MnFeHf2O6 in #1
functional: ML-r²SCAN+U
elastic stiffness C11: 297 GPa

Nd3HfV6Zn11Ga in P2/m
functional: ML-r2SCAN
elastic stiffness C11: 161 GPa

Zr6TiBe9Fe3Sn2 in #3
functional: ML-r2SCAN
elastic stiffness C11: 215 GPa

BaMn8S16 in #164
functional: ML-r²SCAN+rVV10
elastic stiffness C11: 112 GPa

ordered AgBSe0.5S1.5 in #5
functional: ML-r2SCAN
elastic stiffness C11: 134 GPa

CoO2 in #15
functional: ML-r2SCAN
elastic stiffness C11: 179 GPa

NpSc6B3Se6 in #2
functional: ML-r2SCAN
elastic stiffness C11: 150 GPa

NbMo2Si6 in #139
functional: ML-r2SCAN
elastic stiffness C11: 413 GPa

Li2AsSe4 in #121
functional: ML-r2SCAN
elastic stiffness C11: 34 GPa

MgNi3CuGe in P6/mmm
functional: ML-r2SCAN
elastic stiffness C11: 236 GPa

ordered Rb0.5K0.5O3 in #12
functional: ML-r2SCAN
elastic stiffness C11: 36 GPa

Ba2Sr3TeAu4 in #25
functional: ML-r²SCAN+rVV10
elastic stiffness C11: 59 GPa

RhSb8 in #189
functional: ML-r2SCAN
elastic stiffness C11: 109 GPa

YIn3P2S10 in #4
functional: ML-r²SCAN+rVV10
elastic stiffness C11: 55 GPa

Cs6KSbP3 in #51
functional: ML-r²SCAN+rVV10
elastic stiffness C11: 27 GPa

MgSc4Al54V15 in #156
functional: ML-r2SCAN
elastic stiffness C11: 226 GPa

KCuCdS2 in #13
functional: ML-r²SCAN+rVV10
elastic stiffness C11: 45 GPa

La3Hf5In2Ni8 in R3m
functional: ML-r2SCAN
elastic stiffness C11: 169 GPa

MgZr4Rh in #123
functional: ML-r2SCAN
elastic stiffness C11: 159 GPa

MgZrTa2O8 in #15
functional: ML-r2SCAN
elastic stiffness C11: 254 GPa

LaHfTiMo in #47
functional: ML-r2SCAN
elastic stiffness C11: 147 GPa

Y6Zn2Cu4IrPt17 in #165
functional: ML-r2SCAN
elastic stiffness C11: 277 GPa

ordered K0.75Li0.25BaSn3 in #119
functional: ML-r2SCAN
elastic stiffness C11: 43 GPa

Sc4C3 in I-43d
functional: ML-r2SCAN
elastic stiffness C11: 252 GPa